## MgBaSe2 (space group P3m1, No. 156), selenium interstitial
ML-HSE results
remark: further charges may be stable
transition level above valence band (+1/0): 0.53 eV

## TiSn15S32 (space group R-3m, No. 166), silver substituting for sulfur
ML-r²SCAN+rVV10 with HSE06 band edges results
remark: further charges may be stable
transition level above valence band (+1/0): 1.52 eV

## LaMg3As3 (space group R-3, No. 148), arsenic interstitial
ML-r²SCAN with HSE06 band edges results
remark: further charges may be stable
transition level above valence band (+1/0): 0.78 eV

## tin(IV) selenite (Sn(SeO3)2) (space group P21/c, No. 14), nitrogen substituting for oxygen
ML-DD-RSH-CAM results
remark: further charges may be stable
transition level above valence band (+1/0): 2.65 eV

## YOF (space group P4/nmm), F vacancy
ML-HSE results
remark: further charges may be stable
transition level above valence band (+1/0): 4.79 eV

## ordered Hg0.5Cd0.5Se (space group I-42d, No. 122), mercury on the selenium site
ML-r²SCAN with HSE06 band edges results
remark: further charges may be stable
transition level above valence band (+1/0): 0.63 eV

## Sr3S2Se (space group Cc, No. 9), zirconium substituting for strontium
ML-r²SCAN+rVV10 with HSE06 band edges results
remark: further charges may be stable
transition level above valence band (+1/0): 2.87 eV

## Sc2Cd4Ag2As6O21 (space group I-42m, No. 121), scandium on the cadmium site
ML-HSE results
remark: further charges may be stable
transition level above valence band (+1/0): 2.69 eV

## AgFeGe2O6 (space group C2/c, No. 15), manganese substituting for iron
ML-r²SCAN with HSE06 band edges results
remark: further charges may be stable
transition level above valence band (+1/0): 1.20 eV

## InGa3SbAs3 (space group Cm, No. 8), arsenic on the indium site
ML-r²SCAN with HSE06 band edges results
remark: further charges may be stable
transition level above valence band (+1/0): 0.53 eV

## lithium nickelate (LiNiO2) (space group C2/m, No. 12), interstitial hydrogen
ML-HSE results
remark: further charges may be stable
transition level above valence band (+1/0): 1.26 eV

## Ba3Sr3In2AsP4N (space group P21/c, No. 14), phosphorus monovacancy
ML-HSE results
remark: further charges may be stable
transition level above valence band (+1/0): 1.20 eV

## NaBiSe2 (space group R-3m), interstitial Na
ML-HSE results
remark: further charges may be stable
transition level above valence band (+1/0): 1.62 eV

## strontium zinc oxide (SrZnO2) (space group R-3m, No. 166), oxygen monovacancy
ML-r²SCAN with HSE06 band edges results
remark: further charges may be stable
transition level above valence band (+1/0): 2.36 eV

## Ag2ZnGeSe4 (space group I-4, No. 82), interstitial hydrogen
ML-HSE results
remark: further charges may be stable
transition level above valence band (+1/0): 1.23 eV

## K2Ge3P3 (space group C2/m), P vacancy
ML-HSE results
remark: further charges may be stable
transition level above valence band (+1/0): 0.62 eV

## BaSnO3 (space group C2/c), Ba vacancy
ML-HSE results
remark: further charges may be stable
transition level above valence band (+1/0): 0.79 eV

## lithium calcium germanate (Li2CaGeO4) (space group I-42m, No. 121), technetium substituting for lithium
ML-DD-RSH-CAM results
remark: further charges may be stable
transition level above valence band (+1/0): 6.40 eV

## Na5Pr4Si4O16F (space group I-4, No. 82), carbon substituting for oxygen
ML-r²SCAN with HSE06 band edges results
remark: further charges may be stable; 4f levels left out
transition level above valence band (+1/0): 3.08 eV

## TaFeAs (space group F-43m, No. 216), arsenic monovacancy
ML-HSE results
remark: further charges may be stable
transition level above valence band (+1/0): 0.91 eV

## Sr4CaO5 (space group P3m1), O vacancy
ML-HSE results
remark: further charges may be stable
transition level above valence band (+1/0): 3.71 eV

## ordered In0.5Al0.5Sb (space group R3m, No. 160), silicon substituting for aluminum
ML-r²SCAN+rVV10 with HSE06 band edges results
remark: further charges may be stable
transition level above valence band (+1/0): 1.04 eV

## Mn2MoO4 (space group P-1, No. 2), chlorine substituting for oxygen
ML-r²SCAN with HSE06 band edges results
remark: further charges may be stable
transition level above valence band (+1/0): 1.25 eV

## Y7Ta3S18 (space group P1, No. 1), titanium substituting for tantalum
ML-r²SCAN with HSE06 band edges results
remark: further charges may be stable
transition level above valence band (+1/0): 0.19 eV